Estimates, from a fitted model

# ML-estimated lattice thermal conductivity [W/(m K)]; ML-estimated room-temperature thermal conductivity [W/mK]; ML-estimated melting temperature [K]; ML-estimated Debye temperature θ_D [K]; ML-estimated bulk modulus B [GPa]
Cu₂Zn₄Sr₃Sb₆: 1.52, 3.8, 1166, 232, 52